compound; symmetry; method; static k value
trigonal Mg₂CdNi₃O₆; P-3m1; ML-PBEsol+U; 13.3
orthorhombic TiPt₃O₈; Immm; ML-HSE06; 17.1
LTO La₂CuO₄; -; ML-r²SCAN and HSE06; 22.5
orthorhombic Gd₃AlO₆; Cmc2₁; ML-r²SCAN+U and HSE06; 14.2
Ag2MgSiTe4; I-42m; ML-r²SCAN and r²SCAN+rVV10; 9.8
orthorhombic La₂TiO₅; Pca2₁; ML-r²SCAN and HSE06; 23.8
Hg4ZnSe5; P3m1; ML-r²SCAN and r²SCAN+rVV10; 20.0
orthorhombic Si₂MoWO₁₀; Pbca; ML-r²SCAN; 11.3
tetragonal RaZnAs₃P; P4₁; ML-HSEsol; 13.4
orthorhombic Tl₃TaO₄; Imm2; ML-r²SCAN; 14.5
monoclinic HgH₁₂C₁₁I₂N₂; C2/m; ML-r²SCAN and r²SCAN+rVV10; 4.91
Na2Pd(OH)6; P-3; ML-r²SCAN and r²SCAN+rVV10; 6.45
cubic Zn₈B₁₂O₂₅; P-43m; ML-r²SCAN+U, with HSE06's ε∞; 7.3
monoclinic HoCo₃O₆; C2/m; ML-r²SCAN; 11.2
rhombohedral Ba₂Re₆S₁₁; R-3c; ML-r²SCAN+U+rVV10 and HSE06; 13.8
orthorhombic Mg₂GaVN₄; Pmn2₁; ML-r²SCAN; 11.3
triclinic Y₃LuAl₂O₉; P1; ML-r²SCAN; 17.9
monoclinic MnV(PO₄)₂; C2/m; ML-r²SCAN+U and HSE06; 12.8
orthorhombic Sr₃Ga₄O₉; Cmm2; ML-r²SCAN0; 9.6
orthorhombic Li₁₈V₇Cl₃O₂₅; Aem2; ML-r²SCAN; 7.0
MgZnTeSe; Cc; ML-r²SCAN and r²SCAN+rVV10; 8.4
monoclinic Ca₂FeCrO₅; C2/c; ML-r²SCAN+U and HSE06; 18.4
orthorhombic Ga₃IrO₆; Cmc2₁; ML-r²SCAN and HSE06; 10.6
cubic ordered Cd₀.₇₅Zn₀.₂₅O; P-43m; ML-HSE06; 10.5